Estimates for ideal, clean interfaces

When tetragonal BaS3(100) on rhombohedral KLaTe2(0001) is calculated with surrogate r²SCAN+rVV10, the work of separation is 0.28 J/m².